A fitted model's guesses for possibly hypothetical materials (not calculations):

Task: estimate the ML-r²SCAN result for AgAs4Ge2In (space group I-4).
Answer: heat of formation -0.08 eV per atom

Q: What does ML-r2SCAN with HSE06's shift give for amorphous Al61Pb39 oxide (remark: a learned potential made the glass; this method failed a lab check)?
A: The estimated Tauc gap energy E_T is 3.51 eV.

Q: What does ML-optB86b-vdW give for Ga5Ir6Ni (space group Immm)?
A: The estimated bandgap is 0.00 eV.

Task: estimate the ML-r²SCAN result for Ba5F2N4Ti (space group Amm2).
Answer: bulk modulus B 57 GPa

Q: What does ML-HSE06 give for O6PbSSr (space group P312)?
A: The estimated bandgap is 3.13 eV.

Task: estimate the ML-r²SCAN result for HfGe2 (space group Cmcm).
Answer: mean linear CTE at 300 K 10.4 ppm/°C

Task: estimate the ML-r2SCAN and HSE06 result for LaO9Sb3 (space group Cc).
Answer: total (electronic + ionic) dielectric constant 13.8

Task: estimate the ML-r²SCAN result for BeGePSb (space group Cc).
Answer: ε_elec from r2SCAN 12.4